Surrogate-model predictions

Calculations on Sb on C's site next to interstitial N in 3C-SiC with estimated HSE06 yield a binding energy (Fermi level at the valence band's top) of -0.71 eV.